1. hexagonal lithium telluride in No. 194, temperature: 300: ML-r²SCAN+rVV10 mean lattice thermal conductivity with one isotope of each element at 300 K by the Boltzmann equation in r2SCAN 3.5 W/(m K)
2. tetragonal cobalt niobium fluoride CoNbF$_{6}$ in No. 87: ML-hybrid DFT (HSE06) electronic permittivity 2.29
3. Fm-3m SrO(100) on Pm-3m BaSnO3(110), fit 2: ML-r²SCAN+rVV10 (remark: this method failed a lab check) work of separation 0.64 J/m²
4. a-Al–Zr–Hf–O (22.6 at.% Al, 12.2 at.% Zr, 2.2 at.% Hf and 62.9 at.% O): ML-r²SCAN+rVV10 (remark: a learned potential made the glass) Young's modulus 149 GPa
5. orthorhombic cesium pentafluoroaluminate in No. 31: ML-DFT (r2SCAN) formation energy -3.52 eV per atom
6. triclinic Cu$_{2}$Ga$_{2}$KS$_{6}$Y in No. 1: ML-hybrid DFT (HSE06) static dielectric constant 10.4
7. Cs₇FrSn₄I₆Cl₁₈ in Cmm2: ML-DFT (r2SCAN) bulk modulus 9.8 GPa
8. tetragonal cesium rubidium lead bromide CsRb$_{2}$Pb$_{2}$Br$_{7}$ in No. 139: ML-r²SCAN+rVV10 predicted band gap 2.18 eV
9. KTaO$_{3}$/PbSnO$_{3}$ heterostructure, strained to SrTiO$_{3}$ (001): an ML model of a dielectric-dependent hybrid with spin–orbit coupling (remark: this method failed a lab check) electron barrier from the first layer into the second 0.09 eV
10. trigonal hafnium carbide Hf$_{2}$C in No. 164: ML-PBEsol with spin–orbit coupling phonon-limited resistivity at 300 K 29.3 μΩ cm
11. orthorhombic Au$_{2}$GeS$_{2}$Se in No. 36: ML-hybrid DFT (HSE06) predicted band gap 1.74 eV
12. orthorhombic ordered Rb$_{0.25}$Na$_{0.5}$Li$_{0.25}$I in No. 63: ML-r²SCAN+rVV10 electron effective mass 0.34 electron masses